Mg2AlCo3Te4S4 (Cc), Al vacancy, in the growth that favours it most
functional: ML-r²SCAN with HSE06 band edges
remark: further charges may be stable
E$_{form}$ at the VBM (q = 0): 2.12 eV